Approximate values from a learned model for possibly hypothetical materials:

CsInUTe3 in #11 / ML-r²SCAN+rVV10 / formation energy -1.0 eV/atom
amorphous (Ta2O5)0.353(P2O5)0.328(SiO2)0.319 / ML-r²SCAN+rVV10 (remark: a learned potential made the glass) / density 4.6 g/cm³
SrAg10Al2 in Fmmm / ML-r2SCAN / plasma frequency 5.2 eV
FeAu2CrO4 in #166 / ML-r2SCAN / hole mass 0.9 m_e
Co2Ni9 in #63 / ML-r2SCAN / mean linear thermal expansion at 300 K 12 ppm/K
NaGeSbSe3 in #174 / ML-r²SCAN+rVV10 / bulk modulus 29 GPa
face-centered cubic silver(111)/monoclinic Bi2Se3O10(11-1) / ML-r²SCAN+rVV10 with HSE06 band edges (remark: this method failed a lab check) / electron barrier 1.2 eV
Co2CrB(110) surface in #62 / ML-r2SCAN / work function 4.8 eV
amorphous (Y2O3)0.37(SiO2)0.479(TiO2)0.151 / ML-r2SCAN (remark: a learned potential made the glass) / predicted gap with tail states 3.6 eV
V2Co3Cu(11-20) surface in #194 / ML-r2SCAN / work function 4.3 eV
amorphous (Ta2O5)0.273(Y2O3)0.242(HfO2)0.485 / ML-r²SCAN+rVV10 (remark: a learned potential made the glass) / formation energy -3.5 eV/atom
C11H18O4 in #4 / ML-r²SCAN+U / shear modulus 6 GPa